{"compound": "(011) Cl6 Se2 Sn1 surface", "space_group": "P2₁/c", "system": "from the bulk band edges", "method": "ML-r²SCAN", "ionization potential [eV]": 7.35}
{"compound": "(11̄1) Al2 O9 P2 Rb2 surface", "space_group": "P1̄", "system": "from the bulk band edges", "method": "ML-HSE06", "ionization potential [eV]": 8.32}
{"compound": "(100) Ba2 Cu3 Nb1 S6 surface", "space_group": "C2/c", "system": "from the bulk band edges", "method": "ML-HSE06", "ionization potential [eV]": 4.76}
{"compound": "(100) iron orthogermanate surface", "space_group": "Ama2", "system": "from the bulk band edges", "method": "ML-HSE06", "ionization potential [eV]": 5.65}
{"compound": "(100) Ce1 Cr1 O4 Sr1 surface", "space_group": "I4mm", "system": "from the bulk band edges", "method": "ML-HSE06", "ionization potential [eV]": 3.62}
{"compound": "Li6MgTe4", "space_group": "P42/nmc", "system": "(100) surface, from the bulk band edges", "method": "ML-HSE06", "ionization potential [eV]": 5.41}
{"compound": "(100) C₅H₁₅B₁₀IO₂ surface", "space_group": "P1̄", "system": "from the bulk band edges", "method": "ML-HSE06", "ionization potential [eV]": 6.80}
{"compound": "(001) Ba3 In2 P4 surface", "space_group": "Pnma", "system": "from the bulk band edges", "method": "ML-HSE06", "ionization potential [eV]": 3.72}
{"compound": "(001) Ba2 F1 In1 O3 surface", "space_group": "P4/nmm", "system": "from the bulk band edges", "method": "ML-r²SCAN", "ionization potential [eV]": 3.46}
{"compound": "(111) Fe2 Ga1 Lu2 O9 Y1 surface", "space_group": "Pnma", "system": "from the bulk band edges", "method": "ML-HSE06", "ionization potential [eV]": 6.88}
{"compound": "Sc2Te2S", "space_group": "C2/m", "system": "(10-1) surface, from the bulk band edges", "method": "ML-HSE06", "ionization potential [eV]": 5.30}
{"compound": "(112̄0) B2 Ga1 O6 Sb1 surface", "space_group": "R3̄", "system": "from the bulk band edges", "method": "ML-r²SCAN", "ionization potential [eV]": 6.75}
{"compound": "(001) calcium pyrovanadate surface", "space_group": "P1", "system": "from the bulk band edges", "method": "ML-r²SCAN", "ionization potential [eV]": 7.42}
{"compound": "RbPdVS4", "space_group": "I4/mcm", "system": "(110) surface, from the bulk band edges", "method": "ML-r2SCAN+rVV10", "ionization potential [eV]": 4.83}
{"compound": "(021) Ga1 Na1 O3 Sr1 surface", "space_group": "Cc", "system": "from the bulk band edges", "method": "ML-HSE06", "ionization potential [eV]": 5.82}
{"compound": "(001) Cu2 Ge1 S4 Y2 surface", "space_group": "C2/m", "system": "from the bulk band edges", "method": "ML-HSE06", "ionization potential [eV]": 5.31}